Values estimated by a neural network for known or invented materials:

Within ML-r2SCAN, Ta2Al5Ge (space group Pbam, #55) is found to have an imaginary dielectric function ε2 (interband only) at 5 eV of 13.7.

tetragonal AlInAs2(100) [zincblende (110)] grown on orthorhombic Ba3GeO(010) was studied in ML-r²SCAN+rVV10, where its smallest cross-interface atomic separation equals 1.85 Å.

Within ML-r2SCAN, TaNiCo2 (space group P4/mmm, #123) is found to have a product of resistivity and electron mean free path along the most favourable axis of 17.7 ×10⁻¹⁶ Ω m².

Within ML-r2SCAN, Sr2Ca4Ni12Sn3Sb9 (space group I-43m, #217) is found to have a R at λ = 633 nm of 48.7 %.